Ag2Ga2S3Te (C2), v_S center
functional: ML-r2SCAN with HSE06 band edges
remark: further charges may be stable
(0/1-) CTL above the VBM: 1.5 eV

Ag2O4SeSi (I-4), v_O center, under the most favorable growth conditions for the defect
functional: ML-r2SCAN+rVV10 with HSE06 band edges
remark: further charges may be stable
formation energy with the Fermi level at midgap: 1.6 eV